Formula	Space group	Functional	m_h* along c [m_0]
Ca2MgH6	P-3m1	ML-r2SCAN	0.65